A fitted model's guesses for possibly hypothetical materials (not first-principles results):

## Ba2HfSiW2O12 (Pnnm)
ML-DFT-r2SCAN results
remark: without LO-TO splitting
highest phonon wavenumber at q = 0 (without LO–TO splitting): 990 cm-1